Machine-learning estimates, not calculations

[ML-estimated r2SCAN] monoclinic HfO2, -5 state of vacancy-mediated B_Hf (V_Hf partner): rate-limiting migration barrier = 2.34 eV